Approximate values from a learned model for materials that may not exist:

P-3m1 MgO2H2(0001) on F-43m GaAs(111)A, fit 2 was studied in ML-r2SCAN+rVV10 (remark: this method failed a lab check), where its interfacial work of separation equals 0.39 J m-2.